Machine-learning estimates, not calculations

| Compound | Theory | Remark | Result |
|---|---|---|---|
| silica (001) (I-42d) on an aluminum arsenate (01-12) substrate | estimated r²SCAN+rVV10 | - | interface separation energy 2.3 J/m^2 |
| cadmium (0001)/magnesium fluoride (101) (rutile type) | estimated r²SCAN+rVV10 | this method failed a lab check: a work of adhesion's change between two substrates | work of interfacial separation per unit area 0.3 J/m^2 |
| CaAg (111) on a holmium monotelluride (100) substrate | estimated r²SCAN+rVV10 | - | interface separation energy 1.1 J/m^2 |
| silver gallium telluride (110) on a thallium bismuth sulfide (10-14) substrate | estimated r²SCAN+rVV10 | - | interface separation energy 0.5 J/m^2 |